Zn3BeSe4 [I-42m], interstitial Se | ML-HSE (remark: further charges may be stable) | Ec − ε(+/0): 2.51 eV
orthorhombic Ba2MnS3 [Pnma, No. 62] | ML-r²SCAN | volume dependence of the magnetic moment, ∂ln m/∂ln V: 0.12
Ca6LaCr(BO3)6 [R-3] | ML-r²SCAN+U | gap to the next-higher conduction band in the same spin channel: 0.01 eV
orthorhombic BaAl2Se4 [Cccm, No. 66], temperature: 300 K | ML-r²SCAN+rVV10 | isochoric volumetric heat capacity: 1.32 MJ/(m³ K)
monoclinic BaZn11Ga [C2/m, No. 12] | ML-r²SCAN | ε2^inter(0.5 eV): 94
rhombohedral Tl2CaO2 [R-3m, No. 166] | ML-r²SCAN+rVV10 | hole effective mass along the c axis: 0.49 m₀
monoclinic Pd5SnSe4 [C2/m, No. 12] | ML-r²SCAN+rVV10 | ε2^inter(2 eV): 16.4
tetragonal CeZn2Ge2 [I4/mmm, No. 139] | ML-r²SCAN | maximum local spin magnetic moment μ_spin within a sphere: 1.00 μB
RbUSbO6 [Imma] | ML-r²SCAN + spin-orbit coupling | conduction-band spin splitting Δc: 0.0 meV
triclinic Pt5AlAu [P-1, No. 2] | ML-r²SCAN | ρ × λ (best axis): 9.2 ×10⁻¹⁶ Ω m²
monoclinic MnGaO3 [C2/c, No. 15] | ML-r²SCAN+U | gap to the next-higher conduction band in the same spin channel: 0.36 eV
monoclinic C19H13BF2Ag2O2 [Cc, No. 9] | ML-r²SCAN+rVV10 | cell volume per atom: 10.24 Å³/atom
triclinic C20H22RbP4O8 [P-1, No. 2] | ML-r²SCAN+rVV10 shifted to the HSE06 gap | real refractive index (589 nm): 1.73
Rh3Ga2Sn [P-3m1] | ML-r²SCAN | ε2^inter(2 eV): 13.8
trigonal In8Cd [P-3m1, No. 164] | ML-r²SCAN+rVV10 | net spin moment: 0.001 μ_B/atom
monoclinic BaGa2Hf2O8 [C2/c, No. 15] | ML-HSE | predicted Eg (with SOC): 5.79 eV